Machine-learning estimates, not calculations

monoclinic HfO2 in P21/c, complex formed by tellurium replacing oxygen and indium replacing hafnium (TeO–InHf) by ML-predicted HSE06 -> pair binding energy (> 0 is attractive) for In_{Hf}• + Te_{O}•••••• → (In_{Hf}–Te_{O})••••••• 2.04 eV
quartz (SiO2) in P3221, complex formed by yttrium replacing silicon and fluorine replacing oxygen (YSi–FO) by ML-predicted HSE06 -> pair binding energy (> 0 is attractive) for neutral pair from neutral constituents 6.33 eV
ordered Hf0.5Zr0.5O2 in Pc, complex formed by the lithium interstitial and beryllium replacing zirconium (Li_{i}–Be_{Zr}), an ordered alloy by ML-predicted HSE06 -> pair binding energy (> 0 is attractive) for Be_{Zr}× + Li_{i}• → (Be_{Zr}–Li_{i})• 1.21 eV
2H-AlN, complex formed by zirconium replacing aluminum and an aluminum antisite on the nitrogen site (ZrAl–AlN) by ML-HSE06 -> pair binding energy (> 0 is attractive) for Al_{N}• + Zr_{Al}• → (Al_{N}–Zr_{Al})•• 0.5 eV
cubic Y2O3, complex formed by silicon replacing yttrium and niobium replacing yttrium (SiY–NbY) by ML-HSE06 -> pair binding energy (> 0 is attractive) for neutral pair from neutral constituents 0.72 eV
MgO in Fm-3m, B on Mg's site next to S on O's site by ML-predicted HSE06 -> pair binding energy (> 0 is attractive) for p-type limit, E_F = E_v 2.13 eV
4H-SiC in P63mc, Ni on C's site next to Sc on Si's site by surrogate HSE06 -> pair binding energy (> 0 is attractive) for neutral pair from neutral constituents 1.97 eV
bixbyite In2O3, complex formed by the cobalt interstitial and carbon replacing oxygen (Co_{i}–C_{O}) by ML-estimated HSE06 -> pair binding energy (> 0 is attractive) for C_{O}•• + Co_{i}• + 3 e⁻ → (C_{O}–Co_{i})× 1.03 eV